Surrogate-model predictions

Crystal & System & Functional & Result \\
\hline
polar orthorhombic HfO2 & Cu_Hf-V_O complex & estimated HSE06 & binding energy (positive if they attract) (Fermi level at mid-gap) 2.63 eV \\
4H-SiC & P on Si's site next to interstitial Co & ML-estimated HSE06 & energy released by the reaction P_Si(+1) + Co_i(+2) → P_Si–Co_i(+3) -1.14 eV \\
α-Al2O3 & Mg_Al-W_Al pair & surrogate HSE06 & fixed-charge binding energy (q = -2) -0.35 eV \\